These calculated values have been blurred a little, so none is exact

{"compound": "diamond (C)", "system": "Be-on-C substitution as a nearest neighbour of a vacancy on the C sublattice", "method": "approximate HSE06", "position of the +1/0 level above the VBM [eV]": -0.17}
{"compound": "bulk 2H-MoS2", "system": "nearest-neighbour configuration of one O atom in place of a host S atom and a vacancy left by a missing S atom", "method": "approximate HSE06", "binding energy of the complex formed via O_S(0) + v_S(0) → O_S–v_S(0) [eV]": -0.06}
{"compound": "monoclinic HfO2", "system": "Zr-on-Hf substitution directly beside one Mg atom in place of a host Hf atom", "method": "approximate HSE06", "complex binding energy for total charge -2 [eV]": -0.29}
{"compound": "BN", "space_group": "F-43m", "system": "complex of one C atom in place of a host N atom and a vacant N site at nearest-neighbour separation", "method": "approximate HSE06", "remark": "C_N–v_N can rearrange into a lower defect", "thermodynamic 0/-1 level above the valence band [eV]": 5.73}
{"compound": "A-type La2O3", "system": "Ge_La-Hf_La complex", "method": "approximate HSE06", "charge-conserving binding energy for Ge_La(+1) + Hf_La(+1) → Ge_La–Hf_La(+2) [eV]": 0.55}
{"compound": "In0.5Ga0.5As, with In and Ga in alternate (001) planes (the real alloy is mostly random)", "system": "Cl_int in the +1 charge state", "method": "approximate r2SCAN", "kinetic barrier to long-range diffusion (within the (0 0 1) plane) [eV]": 1.28}
{"compound": "bixbyite Y2O3", "system": "N on O's site next to a vacancy of O", "method": "approximate HSE06", "remark": "N_O–v_O(+6) has rearranged away from the named sites; N_O–v_O(+6) may not be converged; N_O–v_O(+5) may not be converged", "transition level above valence band (+6/+5) [eV]": -0.18}
{"compound": "sphalerite ZnTe", "system": "Cl substituting for Te adjacent to P on the Te sublattice", "method": "approximate HSE06", "binding energy (positive if they attract) (Cl_Te(+1) + P_Te(-1) → Cl_Te–P_Te(0)) [eV]": 0.36}
{"compound": "SiC", "space_group": "P63mc", "system": "substitutional P on the Si sublattice diffusing with a Si vacancy carrying total charge +1, 4H", "method": "approximate r2SCAN", "remark": "The program warned of excitonic_instability at the lowest form or on the highest hop, so an electronic state may not be the lowest; At the highest saddle the closed shell isn't the lowest electronic state; If the spin changes on the way, to 2 unpaired electrons, the barrier in r2SCAN could be as low as 5.53 eV; If the spin changes on the way, to 2 unpaired electrons, the barrier in HSE06 could be as low as 6.24 eV", "diffusion barrier (within the (0 0 1) plane) [eV]": 6.26}
{"compound": "GaN", "space_group": "P63mc", "system": "diffusing Cl interstitials [-1], wurtzite", "method": "approximate r2SCAN", "migration barrier (within the (0 0 1) plane) [eV]": 0.96}
{"compound": "InGaZnO4", "space_group": "P2/m", "system": "Mg on Zn's site next to N on O's site, an ordered alloy", "method": "approximate HSE06", "energy gain upon Mg_Zn(0) + N_O(0) → Mg_Zn–N_O(0) [eV]": 0.21}
{"compound": "corundum (Al2O3)", "system": "C occupying one O site adjacent to Zr substituting for Al", "method": "approximate HSE06", "binding energy (positive if they attract) (between neutral defects) [eV]": 3.75}
{"compound": "zinc-blende GaAs", "system": "As-on-Ga substitution paired with the Cu-on-Ga substitution at nearest-neighbour distance", "method": "approximate HSE06", "remark": "at or just beyond a band edge in HSE06", "transition level above valence band (-1/-2) [eV]": 1.1}
{"compound": "Hf0.5Zr0.5O2 in hafnia's polar orthorhombic form, with Hf and Zr in alternate (001) planes", "system": "first-neighbour pair formed by Ti occupying one Hf site and Mg at a site normally held by Hf", "method": "approximate HSE06", "thermodynamic -2/-3 level above the valence band [eV]": 4.39}
{"compound": "bixbyite In2O3", "space_group": "Ia-3", "system": "nearest-neighbor pair of nitrogen replacing an oxygen atom and a Mo_In substitution", "method": "approximate HSE06", "remark": "the host may rearrange around Mo_In–N_O(+4)", "binding energy of the pair in charge state +4 [eV]": -0.25}
{"compound": "β-Ga2O3", "system": "Al on Ga's site next to Ca on Ga's site", "method": "approximate HSE06", "ε(0/-1) referenced to the valence band edge [eV]": 0.77}
{"compound": "diamond cubic Si", "space_group": "Fd-3m", "system": "P on Si's site next to interstitial H", "method": "approximate HSE06", "binding energy (Fermi level at mid-gap) [eV]": 0.49}
{"compound": "Y3Al5O12", "system": "Si interstitial, q = +4, garnet", "method": "approximate r2SCAN", "activation energy for migration (in all three dimensions) [eV]": 2.15}
{"compound": "wurtzite BeO", "system": "extra H atom between lattice sites adjacent to B occupying one Be site", "method": "approximate HSE06", "remark": "B_Be–H_i(-4) may not be converged", "depth of the -2/-4 level below the CBM [eV]": 0.94}
{"compound": "TiC", "system": "W_Ti + V_Ti complex, rock-salt", "method": "approximate r2SCAN", "remark": "The C atoms round a vacancy of Ti can bond to each other in many ways, of which a search meets only some", "migration barrier (in all three dimensions) [eV]": 6.51}
{"compound": "rhombohedral LaAlO3", "system": "complex of the N_O substitutional defect and Ca on the La sublattice at nearest-neighbour separation", "method": "approximate HSE06", "remark": "Ca_La–N_O(+6) may not be converged; Ca_La–N_O(+5) may not be converged", "transition level below conduction band (+6/+5) [eV]": 5.3}
{"compound": "WS2", "space_group": "P63/mmc", "system": "migration of interstitial Li, bulk 2H, charge +1", "method": "approximate HSE06", "energy barrier for diffusion (excluding formation) (within the (0 0 1) plane) [eV]": 0.14}
{"compound": "SrTiO3", "system": "C substituting O and migrating via a O vacancy with charge 0, tetragonal", "method": "approximate HSE06", "migration energy (in all three dimensions) [eV]": 2.33}
{"compound": "zinc-blende InP", "system": "Si_In–V_In pair in the -2 charge state", "method": "approximate r2SCAN", "energy barrier for diffusion (excluding formation) (in all three dimensions) [eV]": 2.86}